Estimates for ideal, clean interfaces

YCu$_{5}$ (11-21) on a BeO (11-20) substrate was studied in estimated r2SCAN+rVV10 (remark: this method failed a lab check: work of separation), where its interfacial work of separation equals 1 J/m².
Within estimated r2SCAN+rVV10, InAs (100) on a TlInSe$_{2}$ (211) substrate is found to have an interfacial work of separation of 0.65 J/m².
I-42d AgInTe2(110) on P-3m1 AgScSe2(10-14) was studied in estimated r2SCAN+rVV10, where its interfacial work of separation equals 0.51 J/m².
Nb$_{3}$Au (110) on a Mo (100) substrate was studied in estimated r2SCAN+rVV10, where its interfacial work of separation equals 4.77 J/m².
ZrRh$_{3}$ (111) on a trigonal GeO$_{2}$ (10-10) substrate was studied in estimated r2SCAN+rVV10 (remark: this method failed a lab check: work of separation), where its interfacial work of separation equals 3.51 J/m².
HoHg (110) on a Tb (0001) substrate was studied in estimated r2SCAN+rVV10, where its interfacial work of separation equals 2.16 J/m².
P63/mmc Ti2AlC(0001) on I4/m Ta4N5(100) was studied in estimated r2SCAN+rVV10, where its interfacial work of separation equals 4.16 J/m².
Within estimated r2SCAN+rVV10, Ta$_{2}$GaC (0001) on a BeTe (111)B substrate (remark: this method failed a lab check: work of separation) is found to have an interfacial work of separation of 2.13 J/m².
R-3m PtTe(0001) on Fm-3m PtIn2(111) was studied in estimated r2SCAN+rVV10, where its interfacial work of separation equals 0.87 J/m².
NbB$_{2}$ (10-11) on a Mg$_{3}$Sb$_{2}$ (0001) substrate was studied in estimated r2SCAN+rVV10 (remark: this method failed a lab check: work of separation), where its interfacial work of separation equals 1.41 J/m².
SnO2-terminated BaSnO$_{3}$ (001) (cubic perovskite type) covered by Sb (0001) was studied in estimated r2SCAN+rVV10 (remark: this method failed a lab check: a work of adhesion's change between two substrates), where its interfacial work of separation equals 0.61 J/m².
Within estimated r2SCAN+rVV10, VNi$_{3}$ (101) on a NaCl (100) substrate (remark: this method failed a lab check: work of separation) is found to have an interfacial work of separation of 0.98 J/m².
Within estimated r2SCAN+rVV10, CdZnTe$_{2}$ (112) [zincblende (110)] on a Rb$_{2}$ZnCl$_{4}$ (010) substrate is found to have an interfacial work of separation of 0.31 J/m².
Within estimated r2SCAN+rVV10, TaP (103) on a HgIn (01-12) substrate is found to have an interfacial work of separation of 1.25 J/m².
LaH$_{2}$ (110) on a KErTe$_{2}$ (10-14) substrate was studied in estimated r2SCAN+rVV10 (remark: this method failed a lab check: work of separation), where its interfacial work of separation equals 0.87 J/m².
Within estimated r2SCAN+rVV10, P213 RhSi(100) on P-6m2 WN(0001) is found to have an interfacial work of separation of 4.44 J/m².
Nb$_{3}$Te (100) on a Cs$_{2}$TeBr$_{6}$ (100) substrate was studied in estimated r2SCAN+rVV10 (remark: this method failed a lab check: work of separation), where its interfacial work of separation equals 0.55 J/m².
Within estimated r2SCAN+rVV10, Ti$_{3}$Al (20-21) on a TiSi$_{2}$ (001) (Cmcm) substrate is found to have an interfacial work of separation of 3.64 J/m².
Ni$_{3}$Si (110) on a Sr$_{2}$PdO$_{3}$ (001) substrate was studied in estimated r2SCAN+rVV10 (remark: this method failed a lab check: work of separation), where its interfacial work of separation equals 1.9 J/m².
Within estimated r2SCAN+rVV10, bcc W (110) on a KMgH$_{3}$ (110) substrate (remark: this method failed a lab check: work of separation) is found to have an interfacial work of separation of 1.96 J/m².
Within estimated r2SCAN+rVV10, hexagonal C (0001) on a TiSi$_{2}$ (010) (Cmcm) substrate is found to have an interfacial work of separation of 0.82 J/m².
Within estimated r2SCAN+rVV10, Sn (110) on a Na$_{2}$Se (111) substrate (remark: this method failed a lab check: work of separation) is found to have an interfacial work of separation of 0.38 J/m².
Within estimated r2SCAN+rVV10, Imma Zn2SnO4(100) [spinel (110)] on Fm-3m SrO(100) is found to have an interfacial work of separation of 1.37 J/m².
Within estimated r2SCAN+rVV10, PdSb$_{2}$ (111) on a MnIr (101) substrate is found to have an interfacial work of separation of 2.64 J/m².
Cu(001) on MgGa2O4(001) (spinel structure) was studied in estimated r2SCAN+rVV10 (remark: this method failed a lab check: a work of adhesion's change between two substrates), where its interfacial work of separation equals 0.95 J/m².
Within estimated r2SCAN+rVV10, CdZnTe$_{2}$ (100) [zincblende (110)] on an YF$_{3}$ (010) substrate is found to have an interfacial work of separation of 0.3 J/m².
WB$_{2}$ (0001) on a TaSi$_{2}$ (0001) substrate was studied in estimated r2SCAN+rVV10, where its interfacial work of separation equals 5.42 J/m².
Fm-3m InTe(100) on Pm-3m SrMg(110) was studied in estimated r2SCAN+rVV10, where its interfacial work of separation equals 1.43 J/m².
Bi(0001) on SrMoO4(001) (scheelite structure) was studied in estimated r2SCAN+rVV10 (remark: this method failed a lab check: a work of adhesion's change between two substrates), where its interfacial work of separation equals 0.28 J/m².
Within estimated r2SCAN+rVV10, PdHg (111) on a CuInTe$_{2}$ (110) substrate (remark: this method failed a lab check: work of separation) is found to have an interfacial work of separation of 1.35 J/m².
Pm-3m TmMg(100) on P6/mmm LaGa2(0001) was studied in estimated r2SCAN+rVV10, where its interfacial work of separation equals 2.84 J/m².
Mo (100) on a Rh (111) substrate was studied in estimated r2SCAN+rVV10, where its interfacial work of separation equals 5.29 J/m².